Surrogate-model predictions

## SiC, Sc_C-V_C pair, q = +3, 4H
surrogate r2SCAN results
rate-limiting migration barrier: 5.02 eV

## YF3 (Pnma), As hopping via vacancies, orthorhombic, on F's site, paired with a vacancy of F, charge -1
ML-estimated r2SCAN results
long-range migration barrier: 1.68 eV

## GeO2 (P3121), Mn interstitial, q = +3, α-quartz
estimated r2SCAN results
energy barrier for diffusion (excluding formation): 0.41 eV

## BN, interstitial Co with charge +3, hexagonal
ML-r2SCAN results
migration enthalpy: 0.71 eV

## zircon, ZrSiO4, C on interstitial sites carrying total charge +4
ML-r2SCAN results
rate-limiting migration barrier: 1.84 eV

## Y3Al5O12 (Ia-3d), Br migration by the interstitial mechanism, garnet, charge -1
ML-predicted HSE06 results
migration barrier: 1.04 eV

## zinc-blende GaSb, interstitial W atom carrying total charge 0
surrogate r2SCAN results
migration barrier: 1.01 eV

## BeO (P63mc), S interstitial in charge state -2, wurtzite
ML-predicted r2SCAN results
rate-limiting migration barrier: 1.27 eV

## Y2O3 (Ia-3), vanadium migration by the interstitial mechanism, bixbyite, charge +3
ML-estimated r2SCAN meta-GGA results
migration barrier: 1.69 eV

## InP (F-43m), interstitial He in the 0 charge state, zinc-blende
ML-estimated HSE06 results
migration energy: 0.79 eV

## ZnS, Y_Zn with a neighbouring V_Zn in the -1 charge state, zinc-blende
ML-estimated HSE06 results
migration enthalpy: 1.59 eV

## silicon, Co atom at an interstitial site with charge +3
ML-HSE06 results
activation energy for migration: 1.03 eV

## Al2O3, vacancy-mediated Br_O (V_O partner) in charge state +1, θ-phase
surrogate r2SCAN results
migration barrier: 4.33 eV

## bixbyite Sc2O3, Sb on interstitial sites in charge state -1
ML-estimated r2SCAN results
migration enthalpy: 1.24 eV

## monoclinic HfO2, N_i^+1
ML-estimated HSE06 results
rate-limiting migration barrier: 2.57 eV

## HfZrO4, mobile interstitial Cu in charge state +1, ordered ferroelectric
estimated r2SCAN results
migration energy: 1.14 eV

## AlAs (F-43m), O(As) diffusing via V(As) carrying total charge 0, zinc-blende
ML-predicted r2SCAN results
long-range migration barrier: 2.63 eV

## ZnO (P63mc), B_Zn + V_Zn complex with charge -1, wurtzite
surrogate r2SCAN results
energy barrier for diffusion (excluding formation): 1.85 eV

## rock-salt TiN, Te on the N site paired with a N vacancy
ML-estimated r2SCAN results
migration enthalpy: 3.93 eV

## zinc-blende BAs, Mo_i^0
estimated r2SCAN results
migration barrier: 2.71 eV

## CaF2 (Fm-3m), vacancy-mediated selenium diffusion, fluorite-type, on F's site, paired with a vacancy of F, charge -2
estimated r2SCAN results
diffusion barrier: 2.94 eV

## ZnTe, Sc_Zn + V_Zn complex [-1], zinc-blende
ML-estimated r2SCAN results
migration energy: 1.38 eV

## diamond, interstitially diffusing O with charge 0
estimated HSE06 results
rate-limiting migration barrier: 3.38 eV

## ZrO2, Te interstitial, q = +2, monoclinic
ML-predicted r2SCAN results
energy barrier for diffusion (excluding formation): 2.34 eV